formula, space group, case, method, migration barrier [eV]
MgGe2Se5, No. 63, "diffusion of interstitial Ge, ion charge: 2, path: the easiest", ML-HSE06 on a learned potential's paths, 0.64